A fitted model's guesses for materials that may not exist:

[an ML model of the study of adsorption in HSE06 (starting from r2SCAN's structures)] RhGa (space group Pm-3m), (210) surface: HSE06 adsorption energy of CO = -1.52 eV
[ML-PBEsol + spin-orbit coupling] WNb12 (space group Im-3): ρ(300 K) = 32.0 μΩ-cm